Output of a DFT surrogate.

Calculations on the (001) surface of AgGeSnP3 [Cm] with ML-r²SCAN yield an energy of hydrogen adsorption with the regularized-restored SCAN (r²SCAN) functional of -0.35 eV.
With an ML model of the study of adsorption in HSE06 (starting from r2SCAN's structures), we obtain for a cubic LiMgSb(110) slab [F-43m] an energy of adsorption of CO from the Heyd–Scuseria–Ernzerhof (HSE06) functional of -0.32 eV.
Calculations on a tetragonal Fe₂TiGa(107) slab [I4/mmm] with ML-r²SCAN yield a *CO adsorption energy ΔE from r2SCAN of -2.38 eV.
Calculations on a monoclinic La₂NiSnS₆(10-1) slab [P2₁/c] with ML-RPBE yield an adsorption energy of atomic oxygen at the GGA-RPBE level of 1.17 eV.
Calculations on the (10-14) surface of InNb3Ni4 [R-3m] with ML-BEEF-vdW, on RPBE's structures yield a CO adsorption energy (BEEF-vdW) of -2.11 eV.
Calculations on a tetragonal Sr₂Nb₅O₉(001) slab [P4/mmm] with ML-RPBE yield an adsorption energy of atomic oxygen at the GGA-RPBE level of -1.07 eV.
With an ML model of the study of adsorption in HSE06+D4 (starting from r2SCAN's structures), we obtain for an orthorhombic Ba₂Au₃Zn(010) slab [Imm2] a HSE06+D4 adsorption energy of hydrogen of -0.23 eV.
With ML-r²SCAN, we obtain for a hexagonal RuNb₃(10-10) slab [P6₃/mmc] a *HCOO adsorption energy ΔE from r2SCAN of -3.42 eV.
With ML-BEEF-vdW, on RPBE's structures, we obtain for an orthorhombic CuSi(001) slab [Immm] a ΔE_ads of H* (DFT, BEEF-vdW) of 0.21 eV.
Calculations on a triclinic Gd₄CoHf₂O₁₂(02-1) slab [P-1] with an ML model of the study of adsorption in HSE06 (starting from r2SCAN's structures) yield a HSE06 adsorption energy of H of -2.43 eV.
With ML-RPBE, we obtain for a cubic SrHg(110) slab [Pm-3m] a DFT-RPBE CO adsorption energy of -0.34 eV.
Calculations on the (111) surface of Hf2C3 [Cm] with ML-BEEF-vdW, on RPBE's structures yield a ΔE_ads of N* (DFT, BEEF-vdW) of -1.24 eV.
Calculations on the (021) surface of La2NiCrO6 [P-1] with an ML model of the study of adsorption in HSE06+D4 (starting from r2SCAN+rVV10's structures) yield a HSE06+D4 adsorption energy of sulfur of -0.25 eV.
Calculations on an orthorhombic HoWC₂(001) slab [Pnma] with ML-r²SCAN yield an energy of oxygen adsorption with the regularized-restored SCAN (r²SCAN) functional of -1.63 eV.
Calculations on a trigonal La₆FeTe₅(01-14) slab [P-3m1] with ML-RPBE yield an adsorption energy of atomic hydrogen at the GGA-RPBE level of -0.63 eV.
Calculations on the (100) surface of CuSbTe [P213] with ML-RPBE yield an adsorption energy of atomic nitrogen at the GGA-RPBE level of 1.79 eV.